Approximate values from a learned model for real and hypothetical materials (not calculations)

R-3m KNdS2(0001) on R-3m GeSb2Te4(0001) by ML-r²SCAN+rVV10 -> interface dipole -1.70 eV
ScSb(100) (Fm-3m)/Cu2ZnSiTe4(001) (I-42m) contact by ML-r²SCAN+rVV10 with HSE06 band edges (remark: this method failed a lab check) -> p-type barrier height 0.43 eV
BeSr2Si2O7 [#113] by ML-r²SCAN, of the electrons alone, at long wavelengths -> refractive index anisotropy (Δn) 0.016
PdSi2 [Cmce] by ML-r2SCAN meta-GGA -> maximum Drude plasma frequency 5.25 eV
Pd3Bi2 [#12] by ML-r2SCAN meta-GGA -> minimum unscreened plasma energy over polarizations 3.98 eV
Fe3Ge7MoRu7W7O48 [#149] by ML-r²SCAN+U -> F_vib including zero-point energy at 200 K 65.6 meV/atom
NdNbO4 [P2/c], at 300 K by ML-r2SCAN meta-GGA -> lattice thermal conductivity at a grain size of 100 nm 4.7 W/m-K
Zn2Au3Y [#63] by ML-r2SCAN meta-GGA -> reflectivity (633 nm) 65.3 %
Bi2K3Al3 [#156] by ML-r²SCAN+rVV10 shifted to the HSE06 gap -> refractive index for 589 nm light polarised normal to the c axis 3.92
Ca2TaNi2Rh [I4/mmm] by ML-r²SCAN+rVV10 -> cell volume per atom 18.8 A^3/atom
WMgCa2N4 [#31] by ML-r2SCAN meta-GGA -> predicted bandgap volume deformation potential α_V -2.54 eV
OsI4 [#61] by ML-r²SCAN+rVV10 -> predicted E_g (direct) 0.36 eV
BeSr2As2 [#72] by ML-r²SCAN+rVV10 -> F_vib including zero-point energy at 1000 K -395 meV/atom
Sr2RaS3 [#136] by ML-r²SCAN+rVV10 -> F_vib including zero-point energy at 100 K 21.3 meV/atom
PtLaP [#194], (10-10) surface plane by ML-r2SCAN meta-GGA -> mean in-plane tensile surface stress 0.10 N/m
Rh5Au5Sr2 [#38] by ML-r2SCAN meta-GGA (remark: probably metallic, and in good metals electrons carry most of the heat) -> minimum lattice thermal conductivity 0.620 W/m-K
Pm-3m TmIn3(100) on Fm-3m SrF2(111) by ML-r²SCAN+rVV10 with HSE06 band edges (remark: this method failed a lab check; 4f levels left out) -> p-type barrier height 7.45 eV
ZrSi2(010) (Cmcm)/NiSb(10-10) (P63/mmc) stack by ML-r²SCAN+rVV10 -> shortest distance across the interface 2.52 Å
K6ICl5 [#12] by ML-r²SCAN+rVV10 -> hole DOS mass m_dh 6.5 m0
Pt3Ni2Pr [#191] by ML-r2SCAN meta-GGA -> solar-weighted absorptance of an optically thick sample 34.1 %
Ho2MgS2O14Te2 [#2] by ML-r2SCAN meta-GGA -> elastic tensor component C11 114 GPa
VW2O8 [C2/m] by ML-r2SCAN meta-GGA -> A_U 3.2
GaRu2La5 [#140] by ML-r2SCAN meta-GGA -> crystal density 7.30 g/cc
AgCrUO6(NO3) [P21/c] by ML-r²SCAN shifted to the HSE06 gap -> absorption threshold for vertical transitions at α = 1 μm⁻¹ 3.25 eV